orthorhombic RhNiNb₄F₂₆ (C222) | ML-r²SCAN + SOC | r2SCAN+SOC band gap 0.9 eV